Surrogate-model predictions

{"compound": "4H-SiC", "system": "nearest-neighbor pair of Ta on the Si site and Sb in place of one Si atom", "method": "surrogate HSE06", "remark": "shallow levels aren't counted", "energy of the +1/0 transition above the valence band top [eV]": 2.45}
{"compound": "wurtzite GaN", "space_group": "P63mc", "system": "B on Ga's site next to interstitial Ni", "method": "estimated HSE06", "remark": "shallow levels aren't counted", "ε(+2/+1) referenced to the valence band edge [eV]": 1.06}
{"compound": "monoclinic ZrO2", "system": "nearest-neighbor pair of a missing zirconium atom and phosphorus at an oxygen site", "method": "estimated HSE06", "remark": "shallow levels aren't counted", "ε(+5/+3) − E_V [eV]": 1.54}
{"compound": "θ-Al2O3", "system": "Ga in place of one Al atom next to a W atom occupying an Al site", "method": "surrogate HSE06", "remark": "shallow levels aren't counted", "transition level above valence band (+2/+1) [eV]": 2.75}